Within ML-r²SCAN, Mg8Hf3YSb9As3 (space group P2) is found to have an estimated E_gap of 0.00 eV. Within ML-r2SCAN+rVV10 with HSE06 band edges, Mo(110)/SrSnO3(001) is found to have an n-type barrier height of -0.19 eV. Within ML-r²SCAN, a Mg2TeIn3(0001) slab (space group R-3m) is found to have a surface formation energy of 0.31 J m⁻². iridium in molybdenum at 850 K was studied in ML-r²SCAN, where its segregation free energy at grain boundaries (ΔF_seg) equals -1.24 eV. Within ML-r²SCAN, InAgK2F6 (space group R-3) is found to have a low-frequency dielectric constant of 8.3. amorphous Zr0.34Ta0.27Y0.24Si0.15 was studied in ML-r²SCAN (remark: a learned potential made the glass), where its energy of formation equals -0.07 eV atom⁻¹. Within ML-r²SCAN, a Ni3Ru2Si(001) slab (space group Cmmm) is found to have an Ead of O using r²SCAN of -0.35 eV. Within ML-r²SCAN, a TcMo3Hf4(104) slab (space group I4/mmm) is found to have a workfunction of 3.89 eV.